Values estimated by a neural network (not calculations):

Within ML-r2SCAN, YMgPd₄ intermetallic (space group F4̄3m) is found to have a plasma frequency of 4.3 eV.
Within ML-r2SCAN, Mn₆BSi (space group C2) is found to have a plasma frequency of 1.5 eV.
Within ML-r2SCAN, Al₆IrNb₂ intermetallic (space group P6̄2m) is found to have a plasma frequency of 3.5 eV.
Within ML-r2SCAN, MgPd₅Cu₂ intermetallic (space group I4/mmm) is found to have a plasma frequency of 4.8 eV.
Within ML-r2SCAN+rVV10, erbium bismuth arsenide (Er₄BiAs₃) (space group P4̄m2) is found to have a plasma frequency of 2.1 eV.
Within ML-r2SCAN, Hf₃FeCoSi₆Ni₁₀ (space group Fmm2) is found to have a plasma frequency of 1.9 eV.
Within ML-r2SCAN, Hf₂CoSn intermetallic (space group Cmc2₁) is found to have a plasma frequency of 2.3 eV.
Within ML-r2SCAN, scandium copper silicide (Sc₂Cu₃Si₄) (space group Cmce) is found to have a plasma frequency of 3.7 eV.
Within ML-r2SCAN, LaMn₄Al₈ intermetallic (space group I4/mmm) is found to have a plasma frequency of 2.5 eV.
P2Cu2In (space group C2/m) was studied in ML-r2SCAN, where its plasma frequency equals 3.7 eV.
scandium titanium antimonide (Sc₄TiSb₃) (space group I4/mmm) was studied in ML-r2SCAN+rVV10, where its plasma frequency equals 2.1 eV.
lanthanum palladium phosphide (LaPd₇P₂) (space group I4/mmm) was studied in ML-r2SCAN, where its plasma frequency equals 3.8 eV.
Within ML-r2SCAN, calcium manganese iron phosphide (CaMnFeP₂) (space group I4̄m2) is found to have a plasma frequency of 1.5 eV.
Within ML-r2SCAN, hafnium bismuth silicide (HfBi₄Si₂) (space group Pnnm) is found to have a plasma frequency of 2.8 eV.
Sc₂Fe intermetallic (space group C2/m) was studied in ML-r2SCAN, where its plasma frequency equals 1.7 eV.
Within ML-r2SCAN, Sc4Bi63Se10 (space group P-3m1) is found to have a plasma frequency of 1.6 eV.
Within ML-r2SCAN, Tb₆Mg₅Sn intermetallic (space group Cmmm) is found to have a plasma frequency of 2.4 eV.
Y₂Mg₃Rh₂ intermetallic (space group C2/m) was studied in ML-r2SCAN, where its plasma frequency equals 3.7 eV.
Within ML-r2SCAN, YRh₂In₂ intermetallic (space group P2₁/m) is found to have a plasma frequency of 3.7 eV.
rhodium indium selenide (RhIn₄Se) (space group C2/m) was studied in ML-r2SCAN, where its plasma frequency equals 3.8 eV.
chromium silicide (Cr₂Si) (space group P6̄2m) was studied in ML-r2SCAN, where its plasma frequency equals 2.1 eV.
NiYGa₄ intermetallic (space group P4/mmm) was studied in ML-r2SCAN, where its plasma frequency equals 5.2 eV.
SrNi₂Al₅ intermetallic (space group Immm) was studied in ML-r2SCAN, where its plasma frequency equals 4.8 eV.
Within ML-r2SCAN, from the Fermi surface, SrY₃Ga₈ intermetallic (space group P1̄) is found to have an average unscreened plasma frequency of 3.1 eV.